* Ca-ended CaTiO$_3$(010)–Rh(001) interface: ML-r²SCAN+rVV10 with HSE06 band edges electron barrier 1.25 eV
* ML SnO/ZrSiS: ML-r²SCAN+rVV10 unrelaxed work of separation 0.26 J/m²
* amorphous Si61Zr26Ti13 oxide: ML-r²SCAN+rVV10 (remark: a learned potential made the glass) formation energy -3.16 eV/atom
* Sr4Ca3Mg (space group P4/mmm): ML-r2SCAN bulk modulus 15.6 GPa
* Au4Al3 (space group Immm): ML-r2SCAN shear modulus 30.7 GPa
* CsSc3O5 (space group P21/m), Ca on Cs's site: an ML model of the study of a defect (r²SCAN, against HSE06's band edges, with one trapped carrier's self-interaction removed) (remark: further charges may be stable) defect's formation energy in mid-gap, under the growth that favours it 0.05 eV
* Ca5Zn3Si4Ni6Pt (space group P4/nmm): ML-r2SCAN predicted band gap 0.00 eV
* O10 Sn3 Sr4 (space group I4/mmm): ML-r²SCAN, quasi-harmonic to first order mean linear thermal expansion at 300 K by r2SCAN 8.9 10⁻⁶/K
* amorphous Zn69In25Ga6 oxide: ML-r²SCAN+rVV10 (remark: a learned potential made the glass) density 5.95 g/cm³
* Cs2 Mg1 Np2 S6 (space group C2/m): ML-r²SCAN+rVV10 predicted band gap 1.21 eV
* junction between β-Ga$_2$O$_3$ and β-(In$_{0.25}$Ga$_{0.75}$)$_2$O$_3$, strained to β-Ga$_2$O$_3$ (010): an ML model of a dielectric-dependent hybrid + spin-orbit coupling (remark: this method failed a lab check) electron barrier from the first layer into the second -0.51 eV
* junction between AlAsSb (50% Sb) and In$_{0.0625}$Al$_{0.9375}$As$_{0.125}$P$_{0.875}$, strained to InP (110): ML-HSE06 + spin-orbit coupling (remark: this method failed a lab check) electron barrier from the first layer into the second -0.43 eV
* amorphous Si56La35Sr6Y3 oxide: ML-r2SCAN (remark: a learned potential made the glass) predicted gap with tail states 4.55 eV
* Fe5 Li5 O12 Sr2 (space group C2), neutral vacancy on the oxygen sublattice ($\mathrm{V_{O}}$), O-rich growth conditions: ML-r²SCAN+U formation energy 3.80 eV
* bismuth trisulfide (space group Fddd), vacancy on the sulfur sublattice ($\mathrm{V_{S}}$), under the most favorable growth conditions for the defect: ML-r²SCAN with HSE06 band edges (remark: further charges may be stable) formation energy with Fermi level in mid gap -0.14 eV
* melt-quenched amorphous 86.4TeO$_2$·13.6Bi$_2$O$_3$: ML-r²SCAN+rVV10 (remark: a learned potential made the glass) density 6.31 g/cm³